Neural-network predictions for known or invented materials (not first-principles results)

compound, symmetry, method, result
CsSrCl3, R3m, ML-r2SCAN+rVV10 shifted to the HSE06 gap, birefringence Δn at 589 nm 0.0044
monoclinic ordered Y2PbS0.5Se0.5, "P2/m, no. 10", ML-r2SCAN+rVV10, lowest free-carrier plasma energy 2.22 eV